C4H3CuS2Sb2 (P212121) was studied in ML-r2SCAN+rVV10 shifted to the HSE06 gap, where its 589 nm refractive index equals 2.92.
SiPtO4 (Amm2) was studied in ML-r2SCAN+U shifted to the HSE06 gap, where its 589 nm refractive index equals 2.25.
Within ML-r2SCAN shifted to the HSE06 gap, K2Dy2As3O11 (P-3m1) is found to have a 589 nm refractive index of 1.71.
Within ML-r2SCAN+rVV10 shifted to the HSE06 gap, Ba3InS4Cl (I4/mcm) is found to have a 589 nm refractive index of 2.25.
Within ML-r2SCAN+rVV10 shifted to the HSE06 gap, K2Cr2SnSe6 (C2/m) is found to have a 589 nm refractive index of 3.13.
Li4Al3NbO8 (R3m) was studied in ML-r2SCAN shifted to the HSE06 gap + SOC, where its 589 nm refractive index equals 2.11.
Within ML-r2SCAN shifted to the HSE06 gap, La2YScS6 (P21/c) is found to have a 589 nm refractive index of 2.67.
Within ML-r2SCAN shifted to the HSE06 gap, Rb3PaF8 (Pm-3m) is found to have a 589 nm refractive index of 1.49.
Within ML-r2SCAN+rVV10 shifted to the HSE06 gap, Co2BeTe3 (Cc) is found to have a 589 nm refractive index of 3.78.
SrGa2SiS6 (Pnma) was studied in ML-r2SCAN+rVV10 shifted to the HSE06 gap, where its 589 nm refractive index equals 2.34.
Mn2IO6 (P2/m) was studied in ML-r2SCAN+U shifted to the HSE06 gap, where its 589 nm refractive index equals 2.61.
Within ML-r2SCAN+rVV10 shifted to the HSE06 gap, Rb4OIF (I4mm) is found to have a 589 nm refractive index of 1.71.
MgZn4Te5 (P3m1) was studied in ML-r2SCAN shifted to the HSE06 gap + SOC, where its 589 nm refractive index equals 2.88.
Within ML-r2SCAN+rVV10 shifted to the HSE06 gap, K3NaNp2O6 (C2/m) is found to have a 589 nm refractive index of 1.92.
Sr3Bi2 (P-3m1) was studied in ML-r2SCAN+rVV10 shifted to the HSE06 gap, where its 589 nm refractive index equals 3.82.
Within ML-r2SCAN+rVV10 shifted to the HSE06 gap, C3H3O3N2Br (P21/m) is found to have a 589 nm refractive index of 1.84.
Within ML-r2SCAN shifted to the HSE06 gap, Tl2CdO2 (Pbcn) is found to have a 589 nm refractive index of 3.25.
Rb6BiF12 (R-3) was studied in ML-r2SCAN shifted to the HSE06 gap, where its 589 nm refractive index equals 1.48.
C12H12CoSe (P-1) was studied in ML-r2SCAN+rVV10 shifted to the HSE06 gap, where its 589 nm refractive index equals 2.02.
MgMn3Se4 (Pmn21) was studied in ML-r2SCAN+rVV10 shifted to the HSE06 gap, where its 589 nm refractive index equals 2.40.
Within ML-r2SCAN shifted to the HSE06 gap, Sr4Al6O12Te (I-43m) is found to have a 589 nm refractive index of 1.76.
Cs2Ag2MnCl6 (C2/m) was studied in ML-r2SCAN+U+rVV10 shifted to the HSE06 gap, where its 589 nm refractive index equals 1.83.
Within ML-r2SCAN+rVV10 shifted to the HSE06 gap, CaSb2O4 (C2/m) is found to have a 589 nm refractive index of 2.15.
Rb3Hf3Si4Sb2Au7 (R3m) was studied in ML-r2SCAN shifted to the HSE06 gap, where its 589 nm refractive index equals 4.54.